Surrogate-model predictions

1. silicon, complex of a P_Si substitution and an extra, interstitial Cr atom: ML-predicted HSE06 reaction energy gain for P_Si(+1) + Cr_i(0) + e⁻ → P_Si–Cr_i(0) 0.16 eV
2. monoclinic ZrO2 (space group P21/c), Ta in place of one Zr atom paired with W on the Zr site: estimated HSE06 fixed-charge binding energy for Ta_Zr(0) + W_Zr(0) → Ta_Zr–W_Zr(0) 0.14 eV
3. CuAu-I ordered InGaAs2 (space group P-4m2), nearest-neighbor pair of zirconium substituting for indium and magnesium replacing a gallium atom, an ordered alloy: ML-estimated HSE06 E_B (neutral) 0.91 eV
4. monoclinic HfO2 (space group P21/c), one Hf atom in place of a host O atom with In substituting for Hf as its nearest neighbour: ML-predicted HSE06 defect-pair binding energy for Hf_O(+4) + In_Hf(-1) → Hf_O–In_Hf(+3) 1.96 eV
5. 3C-SiC, titanium atom occupying a carbon site beside chlorine substituting for silicon: estimated HSE06 complex binding energy for total charge -1 1.98 eV
6. zinc-blende ZnS, nearest-neighbour pair of substitutional Ag on the Zn site and an interstitial O atom: ML-HSE06 binding energy with pair and constituents neutral 0.46 eV
7. ZB InP, Be at a site normally held by In next to Mo substituting for In: surrogate HSE06 association energy for Be_In(-1) + Mo_In(+1) → Be_In–Mo_In(0) 0.29 eV
8. 2H-WSe2 (space group P63/mmc), single Sb atom replacing W with Ta at a site normally held by W as its nearest neighbour: surrogate HSE06 binding energy evaluated at the valence band's top -0.15 eV